Surrogate-model predictions

[estimated r2SCAN+rVV10] tetragonal PrOI(001) deposited on cubic Mg2Sn(111): W_sep = 0.27 J m-2
[estimated r2SCAN+rVV10] Co(0001) deposited on Ta-terminated tungsten carbide-structured TaN(10−12) (remark: this method has passed no lab check, and failed one on pairs that react): W_sep = 4.28 J m-2
[estimated r2SCAN+rVV10] fcc Au(110) deposited on cubic BaNbO3(110): W_sep = 1.62 J m-2
[estimated r2SCAN+rVV10] cubic PbS(100) deposited on tetragonal GeO2(110): W_sep = 0.48 J m-2
[estimated r2SCAN+rVV10] tetragonal Pt3Ge(101) deposited on rhombohedral HgIn(10-14): W_sep = 2.21 J m-2
[estimated r2SCAN+rVV10] bcc Mo(100) deposited on pyrochlore Bi2Ru2O7(100): W_sep = 3.91 J m-2
[estimated r2SCAN+rVV10] AlB2-type YSi2(11-20) deposited on orthorhombic YGe(001): W_sep = 1.48 J m-2
[estimated r2SCAN+rVV10] C15 MgCu2(110) deposited on cubic Ca3SnO(110) (remark: this method failed a lab check: work of separation): W_sep = 1.83 J m-2
[estimated r2SCAN+rVV10] cubic SrHg(100) deposited on double perovskite Ca3WO6(010) (remark: this method failed a lab check: work of separation): W_sep = 1.41 J m-2
[estimated r2SCAN+rVV10] tetragonal Zr2Si(001) deposited on rhombohedral Bi(01-12): W_sep = 2.47 J m-2
[estimated r2SCAN+rVV10] monoclinic NbAs2(20-1) deposited on hexagonal AlB2(10-12): W_sep = 2.01 J m-2
[estimated r2SCAN+rVV10] cubic LaPt2(111) deposited on orthorhombic AuSn4(010): W_sep = 2.26 J m-2
[estimated r2SCAN+rVV10] P42/mnm Ti2N(110) on Fm-3m Ag(110): W_sep = 3.01 J m-2
[estimated r2SCAN+rVV10] Pmmn RuB2(100) on Pnma Co2Si(001): W_sep = 4.05 J m-2
[estimated r2SCAN+rVV10] rhombohedral Ni3C(01-12) deposited on tetragonal TaO2(100): W_sep = 1.91 J m-2
[estimated r2SCAN+rVV10] hexagonal La10Si8O3(10-10) deposited on C15 HfMo2(111): W_sep = 3.31 J m-2